Machine-learning estimates for materials that may not exist (not first-principles results)

Q: What does ML-HSE06 give for amorphous SiAsTeSe (atomic ratio Si:As:Te:Se = 13:22:58:7) (remark: a learned potential made the glass)?
A: The predicted Eg excluding tail states is 1.54 eV.

Task: estimate the ML-LDA result for a (112)-oriented surface of In3Ti (I4/mmm).
Answer: E_vac − EF 4.33 eV

Task: estimate the ML-r2SCAN+rVV10 result for GaTe monolayer in contact with TiSe2.
Answer: unrelaxed W_sep 0.25 J/m2

Q: What does ML-r2SCAN give for amorphous Y–Si–Al–O–N (21.1 at.% Y, 16.9 at.% Si, 3.3 at.% Al, 35.2 at.% O and 23.5 at.% N) (remark: a learned potential made the glass)?
A: The ΔEf is -2.60 eV atom⁻¹.

Task: estimate the ML-r2SCAN result for PtSi3 (Pmma).
Answer: E_f -0.27 eV atom⁻¹

Q: What does ML-r2SCAN give for a (0001)-oriented surface of CaSiN (P-3m1)?
A: The r²SCAN ΔE_ads(O) is -1.40 eV.

Q: What does ML-r2SCAN give for a (010)-oriented surface of ThAg2Te3 (Fddd)?
A: The ionization potential (IP) is 5.24 eV.

Q: What does ML-r2SCAN give for Co and Ta on each other's sites in Ta3Co3C (Fd-3m) (charge: 0)?
A: The energy cost of swapping two nearby atoms is 1.27 eV.

Task: estimate the ML-r2SCAN with HSE06 band edges result for an YS/GaN(10-10) stack (remark: this method failed a lab check).
Answer: n-type barrier height 0.85 eV

Q: What does ML-r2SCAN give for a (0001)-oriented surface of AlKPH (P63mc)?
A: The surface energy per unit area is 0.48 J/m2.

Task: estimate the ML-r2SCAN result for Os on AlGaAs2(001).
Answer: interfacial energy per unit area (γ_int) 2.01 J/m2

Q: What does ML-r2SCAN+rVV10 give for amorphous AsSbSeS (atomic ratio As:Sb:Se:S = 49:5:27:19) (remark: a learned potential made the glass)?
A: The energy of formation is -0.02 eV atom⁻¹.

Q: What does ML-r2SCAN give for MnBa3O4 (Pca21)?
A: The E_f is -2.57 eV atom⁻¹.

Q: What does ML-r2SCAN+rVV10 give for amorphous W12S50Se38 (remark: a learned potential made the glass)?
A: The density ρ is 3.70 g/cm3.

Q: What does ML-r2SCAN give for La2Y4Si3Ir6 (Cmmm)?
A: The plasma frequency ωp is 2.64 eV.

Task: estimate the ML-r2SCAN result for the (001) surface of CoIn16Sb15O48 (P312).
Answer: surface energy per unit area 0.57 J/m2

Task: estimate the ML-r2SCAN+rVV10, quasi-harmonic to first order result for Sc3BiTe2 (Immm).
Answer: αV/3 at 300 K (r2SCAN) 13.7 ppm/K

Q: What does ML-r2SCAN with HSE06 band edges give for a Mg_Cu center in Ga3CuAs2Se2 (P-4m2) (remark: further charges may be stable)?
A: The (0/+) defect level above the top of the valence band is 0.96 eV.

Task: estimate the ML-r2SCAN+U result for Pd2Mn2FeP3O12 (P21/c).
Answer: rigidity modulus 43.6 GPa

Task: estimate the ML-r2SCAN result for amorphous Zr69Si23Hf8 oxide (remark: a learned potential made the glass).
Answer: static relative permittivity 17.5

Task: estimate the ML-r2SCAN result for Th3P4-type La3Se4.
Answer: rigidity modulus 26.9 GPa

Task: estimate the ML-r2SCAN+rVV10 result for Mg2Sn(110) [Fm-3m] with a Mg(0001) [P63/mmc] overlayer, coincidence cell 2 (remark: this method failed a lab check).
Answer: ideal work of separation (W_sep) 1.00 J/m2

Q: What does ML-DD-r2SCANH with spin-orbit coupling give for BaSrY4Pd2O10 (Cmme)?
A: The predicted energy band gap is 3.90 eV.

Task: estimate the ML-r2SCAN+rVV10 result for a (010)-oriented surface of Sn2MnZnN4 (Imm2).
Answer: E_vac − EF 4.66 eV